About these data: all values are estimated by a machine-learned model of the named method and are neither calculated nor measured. Some random noise has been added.

Here the interfacial work of separation (both surfaces relaxed, impurity retained by the one that binds it more strongly) for the Au(111)-on-YVO4(100) (zircon structure) interface carrying 1 ML of B (remark: this method failed a lab check: a work of adhesion's change between two substrates) is given by ML-estimated r2SCAN+rVV10 as 1.6 J/m².
Within ML-estimated r2SCAN, the work of adhesion (energy per area to part the interface into relaxed surfaces, leaving the impurity where the energy is lower) for the Mo(110)/FeSi-type CoSi(110) junction incorporating Cl at a dose of 9.8e14 cm^-2 (remark: not checked against measurements) comes to about 0.1 J/m2.
Our ML-estimated r2SCAN+rVV10 estimate of the relaxed adhesion energy (work per area to split the interface, minimized over which surface keeps the impurity) for the In(101)/TeO2(101) (paratellurite structure) stack with a sheet density of 8.1e14 S atoms per cm² between the layers (remark: this method failed a lab check: a work of adhesion's change between two substrates) is about 0.5 J/m2.
At the ML-estimated r2SCAN+rVV10 level, the relaxed separation work (lower of the values for leaving the impurity on the film or on the substrate) for the Ag(111)/W-ended WC(0001) (tungsten carbide structure) interface after the addition of 11.7 atoms/nm² of Cl (remark: this method has passed no lab check, and failed one on pairs that react) is 1.17 J/m2.
For an overlayer of Ru(0001) on SrF2(111) (fluorite structure) with 1.2e15 atoms/cm² of Mn at the buried interface (remark: this method failed a lab check: a work of adhesion's change between two substrates), we find the ML-estimated r2SCAN+rVV10 relaxed work of adhesion to be 0.98 J/m².
This section concerns the NiAl(110)/HfSi2(101) (C49 structure) junction incorporating C at 12.7 atoms per nm² (remark: not checked against measurements), whose relaxed separation work in ML-estimated r2SCAN is 1.63 J/m2.
Question: For the Au(111)/rock salt-type HfN(110) stack with Ti at 0.65 monolayer coverage between the layers (remark: this method has passed no lab check, and failed one on pairs that react), what is the relaxed work of separation (impurity left on the energetically preferred surface) in ML-estimated r2SCAN+rVV10? Answer: about 4.30 J/m².
Note that the ML-estimated r2SCAN relaxed work of separation (impurity left on the energetically preferred surface) for the Ag(001)/Ta-ended CuAl2-type Ta2B(001) interface with O at a coverage of 0.56 ML (remark: not checked against measurements) is 0.5 J/m².
